Rough figures, taken from calculations and perturbed at random.

We consider a complex of an interstitial oxygen atom and a silicon vacancy in β-silicon nitride (remark: v_Si–O_i(-4) may not be converged; the host may rearrange around v_Si–O_i(-5); v_Si–O_i(-5) may not be converged; v_Si–O_i can rearrange into a lower defect), for which the approximate r²SCAN ε(-5/-4) − E_v is about 2.9 eV.
The approximate r²SCAN data give the ε(+2/+3) − E_v for vanadium (V, which isn't a vacancy) on Si's site next to interstitial C in 4H-SiC (P63mc) as about -0.19 eV.
Going by approximate PBE0, the ε(+1/+2) − E_v for a complex of carbon substituting for oxygen and carbon substituting for oxygen in ferroelectric orthorhombic hafnia (remark: a level of C_O–C_O may be missing) should be 4.1 eV.
With the approximate HSE06 functional, the ε(-3/-1) − E_v for a complex of an interstitial copper atom and tin substituting for hafnium in m-hafnia (remark: some electrons of Sn_Hf–Cu_i(-3) may be the host's own; the host may rearrange around Sn_Hf–Cu_i(-3)) works out to 5.02 eV.
The predicted ε(0/+1) − E_v for La on Ca's site next to interstitial F in CaF2 (Fm-3m), using approximate HSE06, is about 1.7 eV.
Applied to a complex of titanium substituting for hafnium and fluorine substituting for oxygen in ordered Hf0.5Zr0.5O2 (No. 7, an ordered alloy), approximate r²SCAN gives the ε(0/+1) − E_v as 3.0 eV.
With approximate HSE06, the ε(+1/+2) − E_v for Li on Ga's site next to interstitial Li in beta-Ga2O3 (C2/m) (remark: the host may rearrange around Li_Ga–Li_i(+2)) is about 0.87 eV.
In the case of a complex of an interstitial hydrogen atom and silicon substituting for boron in c-boron nitride, the ε(0/+2) − E_v from approximate r²SCAN is about 1.24 eV.
Using approximate HSE06, we find that the ε(-3/-1) − E_v for a complex of yttrium substituting for zirconium and carbon substituting for oxygen in m-zirconium dioxide is about 3.5 eV.
Approximate HSE06 | a complex of lithium substituting for aluminum and gallium substituting for aluminum in wurtzite aluminum nitride (No. 186) | ε(0/+1) − E_v | about 0.0 eV
